Formula, Functional, Result
tetragonal MgAs4(100) deposited on rhombohedral GeSb2Te4(0001), ML-r2SCAN+rVV10 with HSE06 band edges, barrier height for holes going from MgAs4 to GeSb2Te4 -0.21 eV
orthorhombic BaMgF4(010) deposited on cubic Si(100), ML-r2SCAN+rVV10 with HSE06 band edges, barrier height for holes going from BaMgF4 to Si -6.15 eV
rhombohedral NaHF2(01-12) deposited on skutterudite CoSb3(110), ML-r2SCAN+rVV10 with HSE06 band edges, barrier height for holes going from NaHF2 to CoSb3 -6.22 eV
"rhombohedral Fe2O3(0001) deposited on scheelite-type HfGeO4(001), fit 2", ML-r2SCAN+rVV10 with HSE06 band edges, barrier height for holes going from Fe2O3 to HfGeO4 2.16 eV
cubic ZnSe(110) deposited on cubic GaSb(110), ML-r2SCAN+rVV10 with HSE06 band edges, barrier height for holes going from ZnSe to GaSb -1.46 eV
cubic Ge(110) deposited on orthorhombic RuP2(101), ML-r2SCAN+rVV10 with HSE06 band edges, barrier height for holes going from Ge to RuP2 0.49 eV
cubic KTaO3(110) deposited on tetragonal BiOF(001), ML-r2SCAN+rVV10 with HSE06 band edges, barrier height for holes going from KTaO3 to BiOF 0.21 eV
cubic Li2S(111) deposited on cubic GeTe(110), ML-r2SCAN+rVV10 with HSE06 band edges, barrier height for holes going from Li2S to GeTe -1.08 eV
hexagonal GaS(0001) deposited on orthorhombic SrH2(001), ML-r2SCAN+rVV10 with HSE06 band edges, barrier height for holes going from GaS to SrH2 -1.04 eV
TiO2(110) (P42/mnm) deposited on cubic GeTe(110), ML-r2SCAN+rVV10 with HSE06 band edges, barrier height for holes going from TiO2 to GeTe -3.24 eV
monoclinic Y2SiO5(20-1) deposited on hexagonal InN(10-10), ML-r2SCAN+rVV10 with HSE06 band edges, barrier height for holes going from Y2SiO5 to InN -2.00 eV
"cubic SrN2O6(110) deposited on orthorhombic Cs2P3(111), fit 2", ML-r2SCAN+rVV10 with HSE06 band edges, barrier height for holes going from SrN2O6 to Cs2P3 -5.07 eV